Machine-learning estimates, not calculations

surrogate HSE06 predicts that the first-neighbour pair formed by Ti on the Ga sublattice and one Si atom in place of a host Ga atom in wurtzite GaN (remark: shallow levels aren't counted) has a +2/+1 level relative to the VBM of 2.35 eV.
ML-HSE06 gives the C_Si-Re_Ge complex in zinc-blende SiGe [F-43m] (an ordered alloy) (remark: shallow levels aren't counted) a ε(+2/+1) referenced to the valence band edge of 0.03 eV.
surrogate HSE06 predicts that a Ba atom occupying a Mo site paired with an extra, interstitial Mo atom in bulk 2H-MoS2 (remark: shallow levels aren't counted) has a +1/0 thermodynamic level (from VBM) of 0.16 eV.
ML-predicted HSE06 predicts that Sn on Al's site next to Sr on Al's site in wurtzite AlN (remark: shallow levels aren't counted) has a (0/-2) level measured from the valence band maximum of 4.86 eV.
surrogate HSE06 predicts that a nearest-neighbor pair of a Ni_i interstitial and a potassium atom at an interstitial site in hexagonal La2O3 (remark: shallow levels aren't counted) has a transition level above valence band (+2/+1) of 2.75 eV.
ML-predicted HSE06 gives the Co interstitial as a nearest neighbour of an empty O lattice site in rutile GeO2 [P42/mnm] (remark: shallow levels aren't counted) a +4/+3 charge-state transition energy above the VBM of 1.26 eV.
ML-HSE06 predicts that Be occupying one Hf site immediately neighbouring a single Al atom replacing Zr in Hf0.5Zr0.5O2 in hafnia's polar orthorhombic form, with Hf and Zr in alternate (001) planes (remark: shallow levels aren't counted) has a ε(-1/-3) above the valence band maximum of 1.74 eV.
ML-estimated HSE06 gives S on Ge's site next to Ti on Ge's site in germanium (remark: shallow levels aren't counted) a transition level for +2/+1 relative to the VBM of 0.2 eV.
estimated HSE06 gives the nearest-neighbour pair of F on the O sublattice and Sn substituting for Si in orthorhombic Si2N2O (remark: shallow levels aren't counted) a location of ε(+1/-1) above the valence band edge of 3.08 eV.
surrogate hybrid DFT (HSE06) gives Bi on C's site next to interstitial vanadium (V, which isn't a vacancy) in 3C-SiC [F-43m] (remark: shallow levels aren't counted) a transition level ε(2+/+) measured from the VBM of 1.46 eV.
ML-estimated HSE06 predicts that interstitial carbon beside barium in place of one copper atom in cuprite (Cu2O) (remark: shallow levels aren't counted) has a E(+1/0) − E_VBM of 0.83 eV.
ML-predicted HSE06 predicts that a nearest-neighbor pair of a H interstitial and Na on the Al site in alpha-Al2O3 [R-3c] (remark: shallow levels aren't counted) has a thermodynamic charge transition level (0/-1) from the valence band of 1.19 eV.
estimated HSE06 gives the N vacancy and the Cr interstitial on neighbouring sites in β-Si3N4 (remark: shallow levels aren't counted) a thermodynamic +3/+2 level above the valence band of 0.29 eV.
ML-estimated HSE06 predicts that Mo on the Zn site next to a Zn atom at an interstitial site in wurtzite ZnO (remark: shallow levels aren't counted) has a transition level above valence band (+4/+3) of 0.87 eV.
surrogate HSE06 predicts that Na on Hf's site next to Sr on Hf's site in polar orthorhombic HfO2 (remark: shallow levels aren't counted) has a transition level above valence band (-3/-5) of 2.22 eV.
ML-predicted HSE06 hybrid DFT predicts that an interstitial vanadium atom neighboring a cerium vacancy in fluorite CeO₂ (remark: shallow levels aren't counted) has a donor level (1+/0) above E_v of 1.22 eV.